YNb3O9 (space group P21)
functional: ML-r2SCAN meta-GGA
ΔHf: -3.12 eV atom⁻¹

SrBa3O4 (space group P21)
functional: ML-r2SCAN+U, with HSE06's ε∞
static dielectric constant: 31.0

amorphous Ti0.59Te0.41O2
functional: ML-r2SCAN+rVV10
remark: a learned potential made the glass
Young's modulus E: 73 GPa

InB2As3 (space group Cc), B–In antisite pair, charge: 0
functional: ML-r2SCAN+rVV10
antisite pair formation energy (nearby sites): 1.65 eV

amorphous Hf0.72Ta0.19La0.09O2.05
functional: ML-r2SCAN+rVV10
remark: a learned potential made the glass
ρ: 8.91 g/cm³

cobalt aluminide (110) on a lithium oxide (111) substrate
functional: ML-r2SCAN+rVV10
remark: this method failed a lab check
work of separation: 0.55 J/m^2

GaLuMg3O6 (space group R3m)
functional: ML-r2SCAN meta-GGA
effective hole mass: 2.91 m_0

LaScGe2O7 (space group C2), at 300 K
functional: ML-r2SCAN meta-GGA
isotopically pure κph: 3.8 W m⁻¹ K⁻¹

Sr8Fe2MoWO16 (space group P63/m), (20-21) surface
functional: ML-r2SCAN+U
E_vac − E_VBM: 3.14 eV

PdYHf2 (space group Fm-3m), (311) facet
functional: an ML model of the study of adsorption in HSE06 (starting from r2SCAN's structures)
energy of oxygen adsorption with the Heyd–Scuseria–Ernzerhof (HSE06) functional: -3.54 eV

cubic zinc telluride (110)/tetragonal Ag2BaGeS4 (001) stack
functional: ML-r2SCAN+rVV10 with HSE06 band edges
valence band offset (ZnTe relative to Ag2BaGeS4): 0.30 eV

TaVSi2 (space group P2/m), (11-3) facet
functional: ML-r2SCAN meta-GGA
vacuum work function: 4.44 eV

KB2N2I (space group C2/m)
functional: ML-r2SCAN+rVV10
electron effective mass: 0.63 m_0

amorphous Al63Si19Ba10Zn8 oxide
functional: ML-r2SCAN+rVV10
remark: a learned potential made the glass
ρ: 3.37 g/cm³

TiCr2La2BaO9 (space group Cmmm)
functional: ML-r2SCAN+U
shear modulus: 112 GPa

CdHgSi2P4 (space group Pc)
functional: ML-r2SCAN meta-GGA
r2SCAN electronic dielectric constant: 10.6